Machine-learning estimates, not calculations

According to surrogate r²SCAN+rVV10, the Nb$_4$AlC$_3$(0001)/PtSn(10-10) interface has a work of separation of 3.05 J/m².
According to surrogate r²SCAN+rVV10, the Ho(10-10)/Pd$_4$Se(001) interface has a work of separation of 4.31 J/m².
At the surrogate r²SCAN+rVV10 level, the YCu$_5$(0001)/Y$_6$WO$_{12}$(10-11) interface (remark: this method failed a lab check: work of separation) shows a work of separation of 2.13 J/m².
According to surrogate r²SCAN+rVV10, the LuPO$_4$(100)/ZrSiO$_4$(100) interface has a work of separation of 2.28 J/m².